crystal & functional & remark & elastic modulus (E) [GPa] \\
\hline
amorphous Au$_{75}$W$_8$P$_{17}$ alloy & ML-r2SCAN meta-GGA & a learned potential made the glass; the modulus is about 15% above a fully relaxed glass's & 66 \\
amorphous Ti$_{58}$Y$_{42}$ alloy & ML-r2SCAN meta-GGA & a learned potential made the glass; the modulus is about 15% above a fully relaxed glass's & 51.2 \\
amorphous Lu51La49 oxynitride with 59% N & ML-r2SCAN+rVV10 & a learned potential made the glass & 82 \\
amorphous 41.8Nb$_2$O$_5$·22.1Ta$_2$O$_5$·29.5BaO·6.6SiO$_2$ & ML-r2SCAN+rVV10 & a learned potential made the glass & 64 \\
amorphous Ni74P19Cr7 & ML-r2SCAN meta-GGA & a learned potential made the glass; the modulus is about 15% above a fully relaxed glass's & 121 \\
amorphous 57.5Ta$_2$O$_5$·29.9SiO$_2$·12.6GeO$_2$ & ML-r2SCAN+rVV10 & a learned potential made the glass & 83 \\
a-Si$_5$Te$_{17}$Se$_{78}$ & ML-r2SCAN+rVV10 & a learned potential made the glass & 13.3 \\
amorphous Ni$_{45}$Co$_{20}$P$_{35}$ alloy & ML-r2SCAN meta-GGA & a learned potential made the glass; the modulus is about 15% above a fully relaxed glass's & 138 \\
amorphous 51.4SiO$_2$·39.3SrO·9.3K$_2$O & ML-r2SCAN+rVV10 & a learned potential made the glass & 54 \\
amorphous Al59Ge32Mo9 oxide & ML-r2SCAN+rVV10 & a learned potential made the glass & 112 \\
amorphous Y$_{69}$Co$_{23}$Sr$_8$ alloy & ML-r2SCAN meta-GGA & a learned potential made the glass; the modulus is about 15% above a fully relaxed glass's & 36.0 \\
amorphous 52.4TiO$_2$·16.5Nb$_2$O$_5$·25.6SiO$_2$·5.5Al$_2$O$_3$ & ML-r2SCAN+rVV10 & a learned potential made the glass & 88 \\
amorphous 61.3BaO·15.6Ta$_2$O$_5$·23.1HfO$_2$ & ML-r2SCAN+rVV10 & a learned potential made the glass & 57 \\
amorphous C73B24S3 at 2.901 g/cm³ & ML-r2SCAN+rVV10 & a learned potential made the glass & 531 \\
amorphous 90WO$_3$·10SiO$_2$ & ML-r2SCAN+rVV10 & a learned potential made the glass & 39.4 \\
a-La$_{23}$Te$_{59}$S$_{18}$ & ML-r2SCAN+rVV10 & a learned potential made the glass & 29.6 \\
amorphous 82CaO·18SiO$_2$ & ML-r2SCAN+rVV10 & a learned potential made the glass & 73 \\
amorphous Cu68Zr18Pb14 oxide & ML-r2SCAN+rVV10 & a learned potential made the glass & 70 \\
amorphous 65.8SiO$_2$·22.8B$_2$O$_3$·11.4Al$_2$O$_3$ & ML-r2SCAN+rVV10 & a learned potential made the glass & 54 \\
a-B$_{55}$C$_{11}$N$_{34}$ (mass density 2.961 g cm⁻³) & ML-r2SCAN+rVV10 & a learned potential made the glass & 504 \\
amorphous Si35H39Co26 at 2.307 g/cm³ & ML-r2SCAN+rVV10 & a learned potential made the glass & 133 \\
a-Sn$_{31}$Ge$_{43}$Se$_{26}$ & ML-r2SCAN+rVV10 & a learned potential made the glass & 44.4 \\
amorphous 84.4PbO·15.6Lu$_2$O$_3$ & ML-r2SCAN+rVV10 & a learned potential made the glass & 40.4 \\
a-La$_{49}$Ge$_{51}$ (mass density 2.219 g cm⁻³) & ML-r2SCAN+rVV10 & a learned potential made the glass & 59 \\